Values estimated by a neural network:

ML-r²SCAN with HSE06 band edges predicts that an As monovacancy (V_As) in As2CaO6 (space group No. 162) (remark: further charges may be stable) has an acceptor level (0/-) above Ev of 2.8 eV.
ML-DD-RSH-CAM gives O vacancy in Ga4CO4 (space group Cmc21) (remark: further charges may be stable) an acceptor level (0/-) above Ev of 4.8 eV.
ML-r²SCAN with HSE06 band edges gives Tb on Sr's site in Ba2SrO3 (space group Immm) (remark: further charges may be stable; 4f levels left out) an acceptor level (0/-) above Ev of 3.8 eV.
ML-HSE06 predicts that Pd on Mo's site in MoTe2 (space group P-6m2) (remark: further charges may be stable) has an acceptor level (0/-) above Ev of 0.7 eV.
ML-r²SCAN with HSE06 band edges gives a Pt dopant on a S site (Pt_S) in AgAlCd2S4 (space group No. 121) (remark: further charges may be stable) an acceptor level (0/-) above Ev of 1.8 eV.
ML-HSE06 predicts that a Sb monovacancy (V_Sb) in Cl3Sb3Se7 (space group No. 11) (remark: further charges may be stable) has an acceptor level (0/-) above Ev of 0.6 eV.
ML-HSE06 predicts that a Pd dopant on a S site (Pd_S) in ordered Ge0.5Si0.5S2 (space group No. 82) (remark: further charges may be stable) has an acceptor level (0/-) above Ev of 2.3 eV.
ML-r²SCAN with HSE06 band edges predicts that a N dopant on an O site (N_O) in schafarzikite-type MgO4Sb2 (remark: further charges may be stable) has an acceptor level (0/-) above Ev of 1.3 eV.
ML-HSE06 gives an O dopant on a P site (O_P) in AgIn3P2Se2 (space group No. 115) (remark: further charges may be stable) an acceptor level (0/-) above Ev of 1.0 eV.
ML-HSE06 predicts that a W dopant on a Ta site (W_Ta) in O6RhSr2Ta (space group No. 87) (remark: further charges may be stable) has an acceptor level (0/-) above Ev of 2.8 eV.
ML-r²SCAN with HSE06 band edges gives an O dopant on an As site (O_As) in AsBiIr2Ti2 (space group No. 6) (remark: further charges may be stable) an acceptor level (0/-) above Ev of 0.3 eV.
ML-HSE06 gives a Mg dopant on an Y site (Mg_Y) in N3WY (space group No. 11) (remark: further charges may be stable) an acceptor level (0/-) above Ev of 0.3 eV.